ML-r²SCAN+rVV10 predicts that Rb3YNp2S6 [C2/m] has a bulk modulus of 47 GPa.
ML-r²SCAN predicts that Np3S5 (1 0 1) [Pnma, No. 62] has a VBM depth below vacuum of 4.9 eV.
ML-r²SCAN gives a-W0.59Nb0.17B0.24 (remark: a learned potential made the glass) a mass density of 14.9 g/cc.
ML-r²SCAN+rVV10 with HSE06 band edges predicts that monolayer PbI2 on AuIn2(111) (remark: this method failed a lab check) has a barrier height Φ_Bn of -0.1 eV.
ML-r²SCAN+rVV10 with HSE06 band edges predicts that 1L-BiOCl/nickel ditelluride (remark: this method failed a lab check) has a barrier height Φ_Bn of 0.0 eV.
ML-r²SCAN predicts that a neutral S vacancy in Sn5La12S28 [P1, No. 1] (S-rich conditions) has a ΔE_f of 1.0 eV.
ML-r²SCAN gives a-Ca0.62W0.25Mg0.13 (remark: a learned potential made the glass; the modulus is about 15% above a fully relaxed glass's) a Young modulus of 25 GPa.
ML-RPBE gives PtPo2 (0001) [P-3m1, No. 164] a C adsorption energy (RPBE) of 4.8 eV.
ML-r²SCAN+rVV10 gives ZnCu2SiTeSe3 [P1, No. 1] (temperature: 300) a mean κ_lat at 300 K with no phonon–isotope scattering (r2SCAN phonon BTE) of 5 W/(m·K).
ML-r²SCAN+rVV10 gives SnGaKTe2S [C2/c, No. 15] (temp. 300 K) a κ_lat without phonon-isotope scattering of 0.8 W/(m·K).
ML-r²SCAN+rVV10 gives non-crystalline Al0.66Ge0.23Zn0.11O1.56 (remark: a learned potential made the glass) a formation energy per atom (E_form) of -2.7 eV/atom.
ML-r²SCAN+rVV10 predicts that Bi12Tm5La2Ba [Pmmm, No. 47] has a bare plasma frequency ω_pl of 3.9 eV.
ML-r²SCAN+rVV10 with HSE06 band edges predicts that interstitial Se in Se [R-3, No. 148] (at the chemical potential limit most favorable to the defect) (remark: further charges may be stable) has a formation energy with the Fermi level at midgap of 1.1 eV.
ML-r²SCAN gives an isolated Sc impurity in Ca [I4/mmm, No. 139] a solution energy E_sol (elemental solute reference) of 0.8 eV.
ML-r²SCAN predicts that a neutral N vacancy in Zr3CSbN [P-3m1] (N-rich) has a ΔE_f of 3.4 eV.
ML-r²SCAN with HSE06's shift gives non-crystalline SiSrOxNy (Si:Sr = 61:39, O:N = 81:19) (remark: a learned potential made the glass; this method failed a lab check) a predicted Tauc gap of 5.2 eV.
an ML model of the study of adsorption in HSE06 (starting from r²SCAN's structures) gives Pb2PaSr9Na2Se14 (2 0 1) [C2/m, No. 12] an adsorption energy E_ads of N at the HSE06 level of 0.7 eV.
ML-HSE gives a Bi dopant on an O site in Na2PtI6O18 [P3, No. 143] (remark: further charges may be stable) a (+/0) defect level above the top of the valence band of 2.2 eV.
ML-r²SCAN predicts that the (210) surface of LiBaSb [Pnma] has a VBM depth below vacuum of 3.7 eV.
ML-r²SCAN+rVV10 gives 1L-TiS3/niobium disulfide a W_ad (unrelaxed) of 0.3 J/m^2.
ML-r²SCAN+rVV10 with HSE06 band edges gives a Pd dopant on an Ag site in In2AgPSe2 [I-4m2, No. 119] (at the chemical potential limit most favorable to the defect) (remark: further charges may be stable) a formation energy with the Fermi level at midgap of 1.4 eV.
ML-r²SCAN with HSE06 band edges gives Al on Ti's site in Ba4PtTi2O10 [Cmce] (in the growth that favours it most) (remark: further charges may be stable) a formation energy with the Fermi level at midgap of -0.4 eV.
ML-r²SCAN+U on a learned potential's paths gives Na vacancy (V_Na) diffusion in Fe2Na14S9 [P-3, No. 147] (ion charge: 1, path: the easiest) an E_mig of 0.5 eV.
ML-r²SCAN+rVV10 gives Ba2GaSe4 [P21/c] an electron band mass of 1.1 m0.